Crystal & Symmetry & Method & Vibrational free energy at 1000 K [meV/atom] \\
\hline
monoclinic VSbO5 & No. 15 & ML-DFT (r2SCAN) & -195 \\
triclinic Na2Al3AgPb3S12 & No. 2 & ML-DFT (r2SCAN) & -398 \\
cubic gallium hydride GaH3 & No. 227 & ML-DFT (r2SCAN) & -41 \\
tetragonal VNi14Al intermetallic & No. 123 & ML-DFT (r2SCAN) & -316 \\
cubic rubidium lithium yttrium chloride Rb2LiYCl6 & No. 225 & ML-r2SCAN+rVV10 & -480 \\
rhombohedral Sr6LaY(BO3)6 & No. 148 & ML-DFT (r2SCAN) & -199 \\
rhombohedral Ca3Ce2(SeO3)6 & No. 167 & ML-DFT (r2SCAN) & -256 \\
cubic Ta3Sn intermetallic & No. 223 & ML-DFT (r2SCAN) & -464 \\